amorphous Te46Si39Ti8Al7 oxide was studied in ML-r²SCAN+rVV10 (remark: a learned potential made the glass), where its Young's modulus equals 55 GPa.
Within ML-DFT-r2SCAN, orthorhombic MgMnO3(1 0 2) [No. 62] is found to have a surface energy of 1.58 J m-2.
The point defect Tl_i in monoclinic Tl4BaTe7 [No. 5] was studied in ML-DFT-HSE06 (remark: further charges may be stable), where its (0/+) defect level above the top of the valence band equals 0.88 eV.
Within ML-DFT-HSE06, Na2CaTiO4 [P2/m] is found to have an estimated energy band gap of 4.05 eV.